Estimates for ideal, clean interfaces

With estimated r2SCAN+rVV10, we obtain for Ti$_{2}$C(100) grown on Pd(100) a W$_{sep}$ of 4.21 J m⁻².
With estimated r2SCAN+rVV10, we obtain for CsBr(100) grown on ThS$_{2}$(100) a W$_{sep}$ of 0.74 J m⁻².
With estimated r2SCAN+rVV10, we obtain for TlInTe$_{2}$(110) grown on BaZnOS(010) a W$_{sep}$ of 0.38 J m⁻².
Calculations on SiC(110) (F$\bar{4}$3m) grown on CaNb$_{2}$O$_{4}$(010) with estimated r2SCAN+rVV10 yield a W$_{sep}$ of 1.27 J m⁻².